Estimates, from a fitted model

# ML-estimated Debye temperature Θ_D [kelvins]; ML-estimated formation enthalpy [eV/atom]; ML-estimated melting point [K]; ML-estimated Young's modulus [GPa]
Pt0.66Rh0.34, 314, 0.01, 2026, 250
Pr$_{0.98}$Sb$_{0.81}$Te$_{1.1858}$S$_{0.0242}$ (#129), 217, -1.4, 1723, 81
intermetallic CoPdCu$_{4}$, 323, -0.02, 1185, 149
LaReBiO (lanthanum rhenium bismuth oxide), 196, -1.6, 1665, 92
ErCoSi$_{3}$ (erbium cobalt silicide), 437, -0.63, 1558, 182
I41/acd Be3As2, 517, -0.29, 1809, 145
BaNi2Bi2, 160, -0.40, 1197, 51
ZnNi2S4, 349, -0.56, 1213, 96
EuNa$_{2}$P$_{2}$ (europium sodium phosphide), 285, -0.9, 1241, 55
Im-3 LaGa12Os4, 308, -0.33, 1472, 166
B2SiY5, 331, -0.53, 1608, 108
Pnma ScRh0.02Pt0.98Al, 273, -1.2, 1921, 111
Cs$_{3}$AgHg$_{2}$Sb$_{2}$ (cesium silver mercury antimonide), 115, -0.41, 786, 22.6
Se$_{4.73}$Ag$_{8.27}$, 166, -0.13, 1112, 40.7
I4/mmm SmAl4Mo2, 442, -0.38, 1828, 197
Hf$_{0.9}$Zr$_{0.1}$N$_{0.97}$O$_{0.01}$, 444, -1.9, 3461, 406
AlBLu, 413, -0.59, 1774, 193
MgCu$_{2}$SnSe$_{4}$ (magnesium copper tin selenide), 238, -0.62, 1113, 56
P6322 Ta3PSe6, 244, -0.9, 1649, 111
GaPrPt, 202, -1.0, 1618, 78
Pr2Hf3In3Sb4Pd8, 218, -0.8, 1570, 105
intermetallic Ta$_{1.3}$Ru$_{0.7}$ (#123), 317, -0.33, 2574, 264
EuO$_{6}$Se$_{2}$Zn, 302, -1.8, 1133, 71
BiCuSi, 203, 0.09, 786, 68
intermetallic CaAl$_{9}$Rh$_{2}$, 438, -0.54, 1480, 150
Nb$_{2}$In$_{0.18}$Sn$_{0.82}$C (niobium indium tin carbide) (#194), 372, -0.49, 2101, 222
intermetallic Y$_{3}$Fe, 231, -0.06, 1189, 62
intermetallic VGaIr$_{2}$, 319, -0.45, 1833, 275
TaPdO5, 385, -1.7, 1459, 165
Pm-3m PbGe3C, 262, 0.43, 854, 99
I2Sn0.25Hg0.75, 96.0, -0.38, 512, 16.5
LaCu0.95Ni0.05Ga3, 327, -0.56, 1255, 117